ML-DFT-HSE06 predicts that hydrogen at an interstitial site in ordered Dy4Te1.5Se1.5N2 (P21/c) (remark: further charges may be stable; 4f levels left out) has a trap level Et − Ev (+/0) of 1.4 eV.